Machine-learning estimates, not calculations

ML-HSE06 gives Ni on Hf's site next to Y on Hf's site in monoclinic HfO2 (P21/c) (remark: shallow levels aren't counted) a (2-/3-) defect level above the top of the valence band of 1.97 eV.